{"formula": "Nb3SiTe6", "sg": "Pnma, #62", "xc": "ML-r²SCAN+rVV10", "resistivity–mean free path product (ρλ) [×10⁻¹⁶ Ω m²]": 55.5}
{"formula": "YNi", "sg": "Pnma", "case": "neutral Ni vacancy, Ni-rich", "xc": "ML-r2SCAN meta-GGA", "ΔM_tot [Bohr magnetons]": -0.01}